Rough figures, taken from calculations and perturbed at random

β-gallium(III) oxide (C2/m, no. 12), Cl_{O}–Li_{Ga} complex
functional: approximate HSE06
binding energy Eb (positive means attraction) for Cl_{O}^{+} + Li_{Ga}^{-} ⇌ (Cl_{O}-Li_{Ga})^{0}: 1.67 eV

GaN (gallium nitride), Be_{Ga}–Be_{Ga} complex
functional: approximate HSE06
remark: the host may rearrange around Be_Ga–Be_Ga(+1)
ε(+/-) − Ev: 0.49 eV

2H-WSe2 (P63/mmc), P on Se's site next to P on Se's site
functional: approximate HSE06
remark: P_Se–P_Se(-1) has its parts in two layers
binding energy Eb (positive means attraction) for P_{Se}^{-} + P_{Se}^{0} ⇌ (P_{Se}-P_{Se})^{-}: -0.16 eV

α-quartz SiO2 (P3221), Zr on Si's site next to a vacancy of O
functional: approximate HSE06
binding energy Eb (positive means attraction) for neutral pair from neutral constituents: 0.08 eV

cubic diamond (carbon), Ge_{C}–O_{C} complex
functional: approximate HSE06
ε(0/-) − Ev: 4.04 eV

InP (indium phosphide), C_{P}–H_{i} complex
functional: approximate HSE06
binding energy Eb (positive means attraction) for Fermi energy at mid-gap: 1.4 eV

rock-salt zirconium nitride, V_{N}-mediated S_{N} diffusion
functional: approximate r²SCAN
3D migration energy barrier Em: 3.72 eV

α-quartz germania, diffusion of interstitial Al, charge state +1
functional: approximate r²SCAN
3D migration energy barrier Em: 2.51 eV

c-indium(III) oxide, Hf_{In}–Zr_{In} complex
functional: approximate HSE06
binding energy Eb (positive means attraction) for Hf_{In}^{+} + Zr_{In}^{+} ⇌ (Hf_{In}-Zr_{In})^{2+}: -0.17 eV

InGaZnO4 (IGZO) (P2/m, no. 10), V_{In}–V_{O} complex, modeled as an ordered alloy
functional: approximate HSE06
binding energy Eb (positive means attraction) for V_{In}^{2-} + V_{O}^{2+} ⇌ (V_{In}-V_{O})^{0}: 2.25 eV

β-silicon nitride, diffusion of interstitial Zn, charge state +2
functional: approximate r²SCAN
remark: The lowest form's or the saddle's largest moves, in the smaller cell and then in HSE06, add up to over 0.8 Å, so HSE06's value is less sure
Em along [0 0 1]: 0.34 eV

rhombohedral lithium tantalate, diffusion of interstitial Sb, charge state +5
functional: approximate r²SCAN
Em in the (0 0 1) plane: 4.25 eV

monoclinic hafnia (P21/c, no. 14), W_{Hf}–H_{i} complex
functional: approximate HSE06
binding energy Eb (positive means attraction) for W_{Hf}^{+} + H_{i}^{+} ⇌ (W_{Hf}-H_{i})^{2+}: 0.14 eV

fluorite calcium fluoride, H_{i}–H_{i} complex
functional: approximate HSE06
binding energy Eb (positive means attraction) for H_{i}^{-} + H_{i}^{-} ⇌ (H_{i}-H_{i})^{2-}: 0.12 eV

diamond cubic Si (Fd-3m), N on Si's site next to Sb on Si's site
functional: approximate HSE06
binding energy Eb (positive means attraction) for neutral pair from neutral constituents: 1.17 eV

AlN (aluminum nitride), S_{N}–Si_{Al} complex
functional: approximate HSE06
binding energy Eb (positive means attraction) for Fermi energy at the valence band edge: -0.49 eV

monoclinic ZrO2 (P21/c), C on O's site next to Cl on O's site
functional: approximate HSE06
remark: a level of C_O–Cl_O may be missing
ε(4+/3+) − Ev: 2.84 eV

zinc-blende boron arsenide, V_{B}-mediated Y_{B} diffusion, charge state -3
functional: approximate r²SCAN
remark: In r2SCAN the search met a form with two or more host atoms on other elements' sites, 1.8 eV under the path's top
3D migration energy barrier Em: 3.49 eV

4H-silicon carbide, S_{C}–C_{i} complex
functional: approximate HSE06
remark: S_C–C_i(0) has rearranged away from the named sites
binding energy Eb (positive means attraction) for neutral pair from neutral constituents: 3.17 eV

cubic scandia (Ia-3, no. 206), N_{O}–H_{i} complex
functional: approximate HSE06
binding energy Eb (positive means attraction) for N_{O}^{-} + H_{i}^{+} ⇌ (N_{O}-H_{i})^{0}: 1.3 eV

θ-aluminum oxide, V_{Al}-mediated In_{Al} diffusion, charge state -3
functional: approximate r²SCAN
Em along [0 1 0]: 2.93 eV

ZrSiO4 (I41/amd), Mn migration by the interstitial mechanism, zircon-type, charge 0, unpaired electrons: 3
functional: approximate r²SCAN
Em along [0 0 1]: 0.22 eV

zinc-blende SiGe (F-43m), B on Si's site next to Sb on Si's site, an ordered alloy
functional: approximate HSE06
remark: B_Si(-1) can rearrange into a lower defect
binding energy Eb (positive means attraction) for Fermi energy at the valence band edge: 0.58 eV

BN (boron nitride) (F-43m, no. 216), Be_{B}–C_{N} complex
functional: approximate HSE06
binding energy Eb (positive means attraction) for Be_{B}^{-} + C_{N}^{0} ⇌ (Be_{B}-C_{N})^{-}: 0.23 eV